Estimates, from a fitted model

# ML-estimated enthalpy of formation [eV per atom]; ML-estimated highest phonon frequency [cm⁻¹]; ML-estimated Hill shear modulus [GPa]
YbOH: -2.17 1240 44.4
Er3Co3Bi5Sb6O24: -1.83 717 37.5
BaSm2O4: -3.56 562 56
Si2S3 (P-1): -0.73 652 12.3
Cu0.5Zn0.5Nd2Se4: -1.72 244 28.9
TlCl3 (No. 176): -0.81 329 6.1
Zn2AsHSe5 (No. 58): -0.36 1157 14.9
Pr4S3As2: -2.09 269 37.5
Mn2V2W12O31: -2.18 830 85
ScMg2: -0.10 278 28.0
Nb6Sn3Hg2O23: -2.33 870 57
Ni2CO4: -1.42 1435 69
Rb2HfCl6: -2.30 325 8.0
KZnN: -0.19 507 37.1
Y5Co2: -0.16 183 19.2
HoOs2: -0.31 260 79
Li3As7: -0.34 374 18.1
GaCdVO5: -2.10 924 43.2
La2Pt2O7: -2.19 662 68
Co5Rh6: 0.00 235 106
PtC: 0.29 999 85
Ag2P (No. 129): 0.02 274 28.5
Rb2NaNdBr6: -2.11 188 8.0
SrAl7H3O13: -3.01 1767 87
TlKS: -0.82 227 8.6
CrCl5: -0.78 504 5.1
SCl2O3: -0.67 1211 4.75
ZnPCl5: -1.02 472 6.1
La3O9PdRe: -2.77 808 53
Eu5Si3: -0.67 249 25.5
RbNaBICl4: -1.51 825 4.52
MnAgS2: -0.56 332 15.2